A fitted model's guesses for possibly hypothetical materials.

an ML model of the study of adsorption in HSE06+D4 (starting from r2SCAN's structures) gives the (13-3) surface of Lu4Sc30Sn9Bi12 (space group Cm) a HSE06-D4 adsorption energy of OH of -2.92 eV.

ML-RPBE gives the (0001) surface of Sb4Se3 (space group R-3m) a RPBE adsorption energy of OOH of 4.38 eV.

ML-RPBE gives the (100) surface of K2PbTe2 (space group P21/c) a RPBE adsorption energy of CO of -0.03 eV.

ML-RPBE gives the (116) surface of Rh3PdSb8 (space group I-4m2) a DFT (RPBE) adsorption energy for H* of 0.04 eV.